| compound | theory | remark | barrier height for holes going from the first layer to the second layer [eV] |
|---|---|---|---|
| junction between CaSnO3 and SrTiO3 on LaAlO3(001) | an ML model of a dielectric-dependent hybrid+SOC | this method failed a lab check | -0.95 |
| junction between LaLuO3 and Sr0.5Pb0.5HfO3 on NdScO3(001) | an ML model of a dielectric-dependent hybrid+SOC | this method failed a lab check | -0.25 |
| junction between PbTiO3 and KTa0.5Nb0.5O3 on Sr0.5Pb0.5TiO3(001) | an ML model of a dielectric-dependent hybrid+SOC | this method failed a lab check | 1.18 |
| junction between SrSnO3 and SrTiO3 on PrScO3(001) | an ML model of a dielectric-dependent hybrid+SOC | this method failed a lab check | -1.01 |
| β-Al1.5In0.25Ga0.25O3/β-Al1.25In0.25Ga0.5O3 on β-Al1.25In0.25Ga0.5O3(−201) | an ML model of a dielectric-dependent hybrid+SOC | this method failed a lab check | -0.07 |
| PbHf0.25Ge0.75O3/LaAl0.5Sc0.5O3 on NdGaO3(001) | an ML model of a dielectric-dependent hybrid+SOC | this method failed a lab check | 0.86 |
| junction between Sr0.5Pb0.5HfO3 and Sr0.5Pb0.5SnO3 on SrHf0.75Ti0.25O3(001) | an ML model of a dielectric-dependent hybrid+SOC | this method failed a lab check | 0.42 |
| junction between BaSnO3 and Ba0.5Sr0.5Zr0.25Hf0.75O3 on K0.5Na0.5NbO3(001) | an ML model of a dielectric-dependent hybrid+SOC | this method failed a lab check | -0.23 |
| junction between SrHfO3 and KNbO3 on PrScO3(001) | an ML model of a dielectric-dependent hybrid+SOC | this method failed a lab check | -0.55 |
| junction between Ba0.5Sr0.5HfO3 and LaYO3 on BaSn0.25Ti0.75O3(001) | an ML model of a dielectric-dependent hybrid+SOC | this method failed a lab check | -0.42 |
| BiAl0.75Sc0.25O3/LaAlO3 on SrHf0.75Ti0.25O3(001) | an ML model of a dielectric-dependent hybrid+SOC | this method failed a lab check | 0.58 |
| junction between β-AlGaO3 and β-AlIn0.5Ga0.5O3 on β-Al0.75Ga1.25O3(010) | an ML model of a dielectric-dependent hybrid+SOC | this method failed a lab check | -0.02 |